Estimated by a model fitted to DFT

Calculations on interstitial F next to interstitial N in baddeleyite-type HfO2 with ML-HSE06 yield a fixed-charge binding energy for F_i(-1) + N_i(+2) → F_i–N_i(+1) of 1.26 eV.
Calculations on the As_O-Nb_Ge complex in quartz-type GeO2 with ML-HSE06 yield a binding energy for E_F pinned at the conduction band's bottom of 0.79 eV.